Estimates only: a machine-learned model predicted what each named method would give, and no value below is a calculation or measurement. Some random noise has been added.

As for a complex of a S atom occupying a Si lattice site and a La atom occupying a Si lattice site in zinc-blende GeSi (an ordered alloy), the binding energy (positive if they attract) (between neutral defects) with ML-HSE06 hybrid DFT comes out at about 1.9 eV.
The segregation energy (best interface site versus semiconductor bulk, negative values favour pile-up) that ML-r2SCAN meta-GGA assigns to an extra Pd atom between lattice sites at the interface that Si (110) forms with Na (remark: an idealized interface) is about -1.6 eV.
The short answer is that the ML-HSE06 hybrid DFT binding energy (positive if they attract) (between neutral defects) for P on Ti's site next to interstitial B in tetragonal SrTiO3 (I4/mcm) is 2.5 eV.
Using ML-r2SCAN meta-GGA, we find that the energy of segregation (dopant at the optimal interface site minus dopant in the semiconductor) for substitutional B at an interface site in the a-Zr0.8Sc0.2O1.9/Ge (001) stack (remark: an idealized interface; a learned potential made the glass) is -1.8 eV.
Density functional theory with ML-HSE06 hybrid DFT puts the binding energy (positive if they attract) (between neutral defects) for the vacancy-Fe pair (V<sub>O</sub>–Fe<sub>Sn</sub>) in α-stannous oxide at 0.89 eV.
